These notes report only estimates from a machine-learned model of what the named methods would give, not calculations or measurements. Some random noise has been added.

The ML-predicted r2SCAN+rVV10 value of the work of separation (relaxed, with the impurity staying on whichever surface gives the lower energy) for a layer of Pd(001) on a substrate of ZrO2(110) (polar orthorhombic hafnia structure) with Mn impurities at 1.1e15 cm⁻² sandwiched between them (remark: this method failed a lab check: a work of adhesion's change between two substrates) is about 2.3 J/m2.
If you need the binding energy (neutral pair relative to its separate neutral parts, positive if bound) for WSe2 (P63/mmc) with Cu at an interstitial site sitting right next to P on the W sublattice, ML-predicted HSE06 gives 2.3 eV.
Our ML-predicted r2SCAN+rVV10 estimate of the interfacial work of separation (both surfaces relaxed, impurity retained by the one that binds it more strongly) for MgF2(110) (rutile structure) coated with Al3Sc(111), with a sheet density of 1.3e15 C atoms per cm² at the boundary (remark: this method failed a lab check: a work of adhesion's change between two substrates) is 0.9 J/m2.
The ML-predicted r2SCAN value of the interfacial work of separation (both surfaces relaxed, impurity retained by the one that binds it more strongly) for a film of Sn(100) on TiSi2(010) (C49 structure) with a sheet density of 8.0e14 Cr atoms per cm² at the interface (remark: not checked against measurements) is about 2.47 J/m².
The best-site segregation energy (interface minus semiconductor interior) obtained with ML-predicted r2SCAN for interstitial H at the amorphous Mg0.8Al0.2O1.1/Si(001) interface (remark: an idealized interface; a learned potential made the glass) is -0.7 eV.
Question: For a substitutional Sn atom at the junction of Gd5Si3 (relaxed from COD 1533596) and Ge(111) (remark: an idealized interface), what is the interfacial segregation energy in ML-predicted r2SCAN? Answer: -0.49 eV.
Applied to Au at an interstitial site adjacent to F at an interstitial site in silicon, ML-predicted HSE06 gives the binding energy (drop in energy from two distant neutral defects to one neutral pair) as 1.2 eV.
Estimated interface segregation energy (referenced to the dopant inside the semiconductor, negative if the best interface site attracts it) for the Al-on-Ge substitution in the interfacial region of Ti/Ge(001) (remark: an idealized interface) (ML-predicted r2SCAN): -1.0 eV.
In ML-predicted r2SCAN, the impurity-modified work of separation associated with Ce(111) on ZrC(001) (rock salt structure) with N at 9.0 atoms per nm² between them (remark: not checked against measurements) is 0.98 J/m2.
In ML-predicted r2SCAN, the interface segregation energy associated with N on the Si sublattice at the boundary between Si(110) and a film of NiB (remark: an idealized interface) is -2.8 eV.
The ML-predicted r2SCAN interfacial dopant segregation energy for Sb occupying one Si site at the interface of Fe3Si (D03) on SiGe(110) (remark: an idealized interface) is about -1.64 eV.
ML-predicted HSE06 puts the binding energy (separated minus paired, all defects neutral) for an added Cr atom on top of the layer and Fe substituting for W in adjacent positions in the monolayer WSe2 lattice at 3.03 eV.
